{"compound": "NiSbAsO6", "space_group": "P312, No. 149", "method": "ML-r2SCAN", "largest clamped film e31f [C/m²]": 0.23}
{"compound": "Li6SnWSe8", "space_group": "F-43m", "method": "ML-r2SCAN", "largest clamped film e31f [C/m²]": 0.11}
{"compound": "Na2SbAsH4O8", "space_group": "Fdd2, No. 43", "method": "ML-r2SCAN", "largest clamped film e31f [C/m²]": 0.24}
{"compound": "ZnYPS", "space_group": "R3m, No. 160", "method": "ML-r2SCAN", "largest clamped film e31f [C/m²]": 0.4}
{"compound": "ScB3O6", "space_group": "Pca21, No. 29", "method": "ML-r2SCAN", "largest clamped film e31f [C/m²]": 0.9}
{"compound": "SrMgThO6", "space_group": "P312, No. 149", "method": "ML-r2SCAN+U", "largest clamped film e31f [C/m²]": 0.5}
{"compound": "Th3As4", "space_group": "I-43d, No. 220", "method": "ML-r2SCAN+rVV10 and r2SCAN", "largest clamped film e31f [C/m²]": 0.5}
{"compound": "Sr2BiSc3O8", "space_group": "R3m, No. 160", "method": "ML-r2SCAN", "largest clamped film e31f [C/m²]": 0.9}
{"compound": "Cs3CrO4", "space_group": "Fmm2, No. 42", "method": "ML-r2SCAN+U and HSE06", "largest clamped film e31f [C/m²]": 0.26}
{"compound": "AgCuAl2S4", "space_group": "I-42m, No. 121", "method": "ML-r2SCAN", "largest clamped film e31f [C/m²]": 0.14}
{"compound": "MgHgCd2Se4", "space_group": "I-42m", "method": "ML-r2SCAN+rVV10 and r2SCAN", "largest clamped film e31f [C/m²]": 0.32}
{"compound": "BaSi3GeTeO12", "space_group": "P312, No. 149", "method": "ML-r2SCAN", "largest clamped film e31f [C/m²]": 0.28}
{"compound": "Mg2ZnSe2S", "space_group": "P21, No. 4", "method": "ML-r2SCAN+rVV10 and r2SCAN", "largest clamped film e31f [C/m²]": 0.33}
{"compound": "Ba2ZrGeN4", "space_group": "P4mm, No. 99", "method": "ML-r2SCAN", "largest clamped film e31f [C/m²]": 0.7}
{"compound": "ZnHgCd2Se4", "space_group": "Pm, No. 6", "method": "ML-r2SCAN+rVV10 and r2SCAN", "largest clamped film e31f [C/m²]": 0.35}
{"compound": "NiCoAs2O7", "space_group": "P1", "method": "ML-r2SCAN+U and HSE06", "largest clamped film e31f [C/m²]": 0.7}
{"compound": "B3YO6", "space_group": "C2, No. 5", "method": "ML-r2SCAN", "largest clamped film e31f [C/m²]": 1.0}
{"compound": "CaMoTeO6", "space_group": "P-421m", "method": "ML-r2SCAN+rVV10 and r2SCAN", "largest clamped film e31f [C/m²]": 0.6}
{"compound": "Sr5(BO3)3Br", "space_group": "C2221", "method": "ML-r2SCAN", "largest clamped film e31f [C/m²]": 0.6}
{"compound": "ZnAl2S3Se", "space_group": "P1, No. 1", "method": "ML-r2SCAN+rVV10 and r2SCAN", "largest clamped film e31f [C/m²]": 0.16}
{"compound": "Ca2TiO(AsO4)2", "space_group": "Cc, No. 9", "method": "ML-r2SCAN", "largest clamped film e31f [C/m²]": 0.8}
{"compound": "Pr3Gd5O12", "space_group": "I212121", "method": "ML-r2SCAN and HSE06", "largest clamped film e31f [C/m²]": 0.023}
{"compound": "CuAu2PS4", "space_group": "P1, No. 1", "method": "ML-r2SCAN", "largest clamped film e31f [C/m²]": 0.31}
{"compound": "Ac4O4S3", "space_group": "Amm2, No. 38", "method": "ML-r2SCAN", "largest clamped film e31f [C/m²]": 0.7}